| Formula | Method | Remark | Electron barrier height [eV] |
|---|---|---|---|
| Au(111) contact to 1L-α-In2Se3 (octahedral In down) | ML-r²SCAN+rVV10 with HSE06 band edges | this method failed a lab check | -0.4 |
| Nb(100) contact to 1L-ZrS2 | ML-r²SCAN+rVV10 with HSE06 band edges | this method failed a lab check | 0.6 |
| monolayer SnS2 on AuAl2(111) | ML-r²SCAN+rVV10 with HSE06 band edges | this method failed a lab check | 0.4 |
| Au(111) contact to 1L-ZrS2 | ML-r²SCAN+rVV10 with HSE06 band edges | this method failed a lab check | 0.3 |
| monolayer SnSe2 on Cu(110) | ML-r²SCAN+rVV10 with HSE06 band edges | this method failed a lab check | 0.2 |
| Fe(110) contact to 1L-MoSSe (Se side down) | ML-r²SCAN+rVV10 with HSE06 band edges | this method failed a lab check | 0.9 |
| monolayer antimonene on CoSi2(110) | ML-r²SCAN+rVV10 with HSE06 band edges | this method failed a lab check | 0.8 |
| As(0001) contact to 1L-SnS2 | ML-r²SCAN+rVV10 with HSE06 band edges | this method failed a lab check | 0.2 |
| Re(10-10) contact to 1L-BiOBr | ML-r²SCAN+rVV10 with HSE06 band edges | this method failed a lab check | -0.5 |
| Ag(110) contact to 1L-SnSe2 | ML-r²SCAN+rVV10 with HSE06 band edges | this method failed a lab check | 0.0 |
| monolayer InSe on Ga(010) | ML-r²SCAN+rVV10 with HSE06 band edges | this method failed a lab check | 0.3 |
| Ag(100) contact to 1L-Sb2Te3 | ML-r²SCAN+rVV10 with HSE06 band edges | this method failed a lab check | -0.3 |